Wherever a method is named below, the value is a machine-learned estimate of what it would give, not a calculation or measurement. Some random noise has been added.

At the surrogate r2SCAN level, the segregation energy (final minus initial energy as the dopant leaves the semiconductor interior for the best interface site) for an interstitial Cr atom placed at the La3In (relaxed from COD 1538828)-on-silicon(100) interface (remark: an idealized interface) is -2.12 eV.
For interstitial Pt neighboring interstitial Hf (Pt_i–Hf_i) in corundum (aluminum oxide), the binding energy of the complex (neutral defects, energy cost of separating the pair) expected from surrogate HSE06 is 3.69 eV.
If surrogate r2SCAN is used for substitutional Be at the boundary between silicon(100) and a film of YIn3 (remark: an idealized interface), the resulting interfacial segregation energy is about -1.4 eV.
Our surrogate HSE06 estimate of the binding energy (positive if they attract) (between neutral defects) for a Cr substitutional adjacent to a Pt interstitial defect in α-germanium is 1.4 eV.
In the case of an interstitial Nb atom sitting between the gallium (α-gallium) film and the silicon(111) surface (remark: an idealized interface), the segregation energy per atom (most stable interface position minus a position inside the semiconductor) from surrogate r2SCAN is about -2.1 eV.
Result for the titanium aluminide (101)/baddeleyite-type hafnium oxide (-111) junction incorporating S at a dose of 6.1e14 cm^-2 (remark: not checked against measurements), surrogate r2SCAN level, relaxed film-substrate work of separation: 0.68 J/m^2.
Using surrogate r2SCAN, we find that the interface segregation energy (lowest-energy interface site minus semiconductor bulk site) for the N-on-Ge substitution where trinickel silicide meets germanium(100) (remark: an idealized interface) is -2.28 eV.
For a system consisting of the Ti interstitial trapped by a vacancy whose nearest neighbours include four Ga in diamond-cubic germanium, the surrogate HSE06 interstitial binding energy (relative to the existing neutral cluster and a distant neutral interstitial, positive if bound) is 2.21 eV.
The complex binding energy (energy cost of separating the pair) for neutral defects for the Bi–S complex (Bi_N–Sᵢ) in wurtzite gallium(III) nitride (P6₃mc, no. 186), according to surrogate HSE06, is 0.8 eV.
